Estimated by a model fitted to DFT

alpha-quartz SiO2 [P3221], Be on Si's site next to S on O's site
functional: ML-hybrid DFT (HSE06)
remark: shallow levels aren't counted
transition level below conduction band (+2/+1): 6.3 eV

monoclinic HfO<sub>2</sub> [P2<sub>1</sub>/c, #14], phosphorus–sodium defect pair (PHf–NaHf)
functional: ML-predicted hybrid DFT (HSE06)
remark: shallow levels aren't counted
transition level above valence band (+2/+1): 0.48 eV

diamond cubic Si, manganese–palladium defect pair (Mn<sub>i</sub>–Pd<sub>Si</sub>)
functional: surrogate hybrid DFT (HSE06)
binding energy (positive if they attract) (Pd_Si(-1) + Mn_i(+1) → Pd_Si–Mn_i(0)): 1.46 eV

α-Al2O3 [R-3c], Nb on Al's site next to interstitial Cu
functional: estimated hybrid DFT (HSE06)
remark: shallow levels aren't counted
transition level above valence band (+2/+1): 4.37 eV

wurtzite GaN, nickel–indium defect pair (NiGa–InGa)
functional: ML-hybrid DFT (HSE06)
remark: shallow levels aren't counted
transition level below conduction band (+1/0): 3.04 eV

zircon (O<sub>4</sub>SiZr), sodium–lithium defect pair (Na<sub>i</sub>–Li<sub>i</sub>)
functional: ML-estimated hybrid DFT (HSE06)
binding energy (positive if they attract) (Li_i(+1) + Na_i(+1) → Li_i–Na_i(+2)): -0.21 eV

cuprite Cu<sub>2</sub>O, bromine diffusing interstitially, -1 charge state
functional: surrogate hybrid DFT (HSE06)
migration barrier: 0.29 eV

wurtzite OZn [P6<sub>3</sub>mc, #186], lithium–titanium defect pair (Li<sub>i</sub>–Ti<sub>Zn</sub>)
functional: estimated hybrid DFT (HSE06)
binding energy (positive if they attract) (Ti_Zn(+2) + Li_i(+1) → Ti_Zn–Li_i(+3)): -0.97 eV